Compound & Functional & Remark & ΦBn [eV] \\
\hline
tetragonal TlSe(100) covered by orthorhombic Pt3Ge2(001) & ML-r2SCAN+rVV10 with HSE06 band edges & this method failed a lab check & 0.21 \\
P213 RhSi(100) on Fm-3m SrSe(100) & ML-r2SCAN+rVV10 with HSE06 band edges & this method failed a lab check & 1.25 \\